Surrogate-model predictions for possibly hypothetical materials.

- GaAg4La (space group F-43m), (210) surface: ML-r2SCAN+rVV10 surface energy σ 1.27 J m⁻²
- Ag5Se7 (space group C2/m), (10-2) surface: ML-r2SCAN surface energy σ 0.24 J m⁻²
- Mo13Mn2 (space group P-1), (032) surface: ML-r2SCAN surface energy σ 2.96 J m⁻²
- SnTi2O6 (space group C2/c), (100) surface: ML-r2SCAN+rVV10 surface energy σ 1.24 J m⁻²
- Ga16Nb7CB24 (space group Pm), (12-1) surface: ML-r2SCAN surface energy σ 1.26 J m⁻²
- InMn8 (space group P-31m), (2-1-12) surface: ML-r2SCAN surface energy σ 1.46 J m⁻²
- Sc3CsTe4 (space group P63/mmc), (20-23) surface: ML-r2SCAN surface energy σ 0.41 J m⁻²
- SF7Pr (space group R3m), (21-31) surface: ML-r2SCAN+rVV10 surface energy σ 0.34 J m⁻²
- Li23N8H (space group P3m1), (10-10) surface: ML-r2SCAN surface energy σ 0.68 J m⁻²
- SrCdSeS (space group I212121), (110) surface: ML-r2SCAN surface energy σ 0.47 J m⁻²
- Ni13Pr3B2 (space group P6/mmm), (21-30) surface: ML-r2SCAN surface energy σ 1.96 J m⁻²
- Rh3Zr2P3 (space group Pnma), (410) surface: ML-r2SCAN surface energy σ 1.59 J m⁻²
- WZn2CaN4 (space group Pmn21), (120) surface: ML-r2SCAN surface energy σ 0.94 J m⁻²
- Er3CuSi2Al3 (space group P-62m), (20-21) surface: ML-r2SCAN surface energy σ 1.41 J m⁻²
- TiRhPdGe (space group I-4m2), (114) surface: ML-r2SCAN+rVV10 surface energy σ 1.89 J m⁻²
- Ga3VTi4 (space group I4/mcm), (001) surface: ML-r2SCAN surface energy σ 2.04 J m⁻²